compound, symmetry, case, functional, remark, result
Fr4K12Na8AsP7, Pm, -, ML-HSE06, -, predicted bandgap energy 1.00 eV
"amorphous Al2O3–WO3–B2O3 (56.1 mol% Al2O3, 37.4 mol% WO3, 6.5 mol% B2O3)", -, -, ML-r2SCAN+rVV10, a learned potential made the glass, dens. 4.26 g/cm3
amorphous Ga29Si15Ge12Se44, -, -, ML-r2SCAN, a learned potential made the glass, static relative permittivity 13.6
RbCu2SnBr8, "P-1, #2", -, ML-r2SCAN+rVV10, -, effective mass of electrons 5.3 m_e
minrecordite (CaZn(CO3)2), -, -, ML-r2SCAN+rVV10, -, effective mass of electrons 1.01 m_e
HfZr3Mg2, "P-3m1, #164", -, ML-r2SCAN, -, formation energy from the elements 0.06 eV/atom
Sc6CuSe2, "P-62m, #189", -, ML-HSE06, -, predicted bandgap energy 0.00 eV
interface between Tb0.9Ga0.1O1.5 and GaN, -, -, ML-r2SCAN with hybrid band edges, a learned potential made the glass; this method failed a lab check; 4f levels left out, ΔE_c (Tb0.9Ga0.1O1.5 relative to GaN) 1.22 eV
interface between Ho2O3 and GaP, -, -, ML-r2SCAN with hybrid band edges, a learned potential made the glass; this method failed a lab check; 4f levels left out, ΔE_c (Ho2O3 relative to GaP) 1.07 eV
Ca6Bi2AsP, "P2_1/c, #14", "F-on-As substitution, at the chemical potential limit most favorable to the defect", ML-r2SCAN+rVV10 with HSE06 band edges, further charges may be stable, defect formation energy E^f for a mid-gap Fermi level 1.28 eV
Pm3TaO7, "Cmcm, #63", -, ML-r2SCAN, 4f levels left out, predicted bandgap energy 3.96 eV
KPdF4, "C2/c, #15", -, ML-HSE06, -, predicted bandgap energy 2.62 eV